At the ML-DFT-r2SCAN level, STaO3 in Fd-3m, no. 227 shows a shear modulus of 56 GPa.
According to ML-DFT-r2SCAN, intermetallic CaCdBi2 in Fmm2, no. 42 has a shear modulus of 19 GPa.
According to ML-DFT-r2SCAN, Ga2AsSb(001) covered by ReSi has an interface energy of 1.5 J/m².
According to ML-DFT-r2SCAN, 3C-SiC(110) covered by ReB2 has an interface energy of 3.4 J/m².